| crystal | space group | functional | optical absorption per unit volume of a small spherical particle in water between 700 and 1350 nm [μm²/μm³] |
|---|---|---|---|
| CaCuAu$_4$B$_2$ | R$\bar{3}$m, no. 166 | ML-r²SCAN | 4.42 |
| CoRhGa$_2$ | P4/mmm, no. 123 | ML-r²SCAN | 6.48 |
| Ba2PdSn2 | C2/m | ML-r²SCAN | 7.48 |
| Sr$_4$Sn$_3$Au | P4/mmm, no. 123 | ML-r²SCAN | 6.26 |
| Eu$_2$Pb$_4$Sb$_3$F$_2$ | I4/mmm, no. 139 | ML-r²SCAN+rVV10 | 3.54 |
| Sr$_{10}$Hf$_5$Nb$_5$Si$_8$As$_{12}$ | Amm2, no. 38 | ML-r²SCAN+rVV10 | 4.56 |
| Ta$_{24}$In$_4$IrAu$_3$ | C2/m, no. 12 | ML-r²SCAN | 3.98 |
| CaPd$_5$Sn$_2$ | Immm, no. 71 | ML-r²SCAN | 5.50 |
| YNi4Ge | I41 | ML-r²SCAN | 4.26 |
| Ag$_8$Ru$_8$O$_{27}$ | R3m, no. 160 | ML-r²SCAN | 9.0 |
| SrY$_2$In$_6$Sn$_3$Pd$_2$ | C2/m, no. 12 | ML-r²SCAN | 4.10 |
| Ta3Zn9Fe6Ni4Rh4 | Fm-3m | ML-r²SCAN | 4.16 |
| Sr$_3$CaZn$_6$In$_4$Si$_{10}$ | P4mm, no. 99 | ML-r²SCAN | 4.19 |
| ScTi$_2$NiAu$_2$Al$_3$ | Amm2, no. 38 | ML-r²SCAN | 4.71 |
| Ru$_4$CuAu$_3$ | R$\bar{3}$m, no. 166 | ML-r²SCAN | 2.16 |
| Mn3Nb3Hg2P3Pd | Cmm2 | ML-r²SCAN | 4.65 |